Predictions of a model fitted to DFT for possibly hypothetical materials.

Calculations on Be3 Co2 Ge3 in Cmcm with ML-r²SCAN yield a plasma frequency along the direction where it is highest of 4.46 eV. Calculations on Pd1 Rh2 W1 in Ama2 with ML-r²SCAN yield an interband contribution to ε<sub>2</sub> at 1.5 eV of 40.2. Calculations on Rh2VSb in R-3m with ML-r²SCAN yield a wavelength of the reflectance dip of 586 nm. Calculations on Ga2 Ni1 Pt9 in P4/mmm with ML-r²SCAN yield a spectral width of the indefinite-permittivity range of 0.000 eV. Calculations on Bi1 O6 P1 Pb2 in Cmcm with ML-r²SCAN yield a total magnetic moment per atom of 0.000 μB per atom. With ML-r²SCAN, we obtain for Ta1 V1 W6 in P4/mmm an interband contribution to ε<sub>2</sub> at 1.5 eV of 31.0. With ML-r²SCAN+rVV10 shifted to the HSE06 gap, we obtain for LiPaCl6 in C2/m an energy at which direct absorption first reaches 1 per micrometre of 4.33 eV. With ML-r²SCAN, we obtain for C1 Cd2 Ru2 Y1 in P4/mmm a total DOS at the Fermi energy of 0.425 per eV per atom. With ML-r²SCAN, we obtain for Ba2 Li1 Nb15 Si3 Zr3 in Fmmm a plasma frequency along the direction where it is highest of 3.45 eV. Calculations on Al<sub>Si</sub> in O2 Si1 in P3<sub>2</sub>21 with ML-r²SCAN with HSE06 band edges (remark: further charges may be stable) yield a charge-state transition level (0/−) under the CBM of 5.88 eV. With ML-r²SCAN+rVV10 and r²SCAN, we obtain for CsHoSiS4 in P212121 a highest transverse thin-film piezoelectric coefficient e<sub>31</sub>,f of 0.041 C/m². Calculations on As2 Lu2 P2 Si1 Zn1 in P2<sub>1</sub> with ML-r²SCANh, of the electrons alone, at long wavelengths yield a refractive index of 3.26. Calculations on Ag1 Pd8 Te2 in I4/mmm with ML-r²SCAN yield an interband contribution to ε<sub>2</sub> at 5 eV of 4.95. Calculations on ordered AtI<sub>0.5</sub>Cl<sub>1.5</sub> in C2/m with ML-r²SCAN+rVV10 shifted to the HSE06 gap yield a birefringence (λ = 589 nm) of 1.17. Calculations on ordered Cs<sub>0.5</sub>K<sub>0.5</sub>I in Pnna with ML-r²SCAN+SOC yield a coefficient α of the linear-in-k spin splitting in the conduction band of 0.0000 eV Å. With ML-r²SCAN+SOC, we obtain for Ca8 Pb1 Se24 Zr7 in P6<sub>3</sub>/m a coefficient α of the linear-in-k spin splitting in the conduction band of 0.0000 eV Å.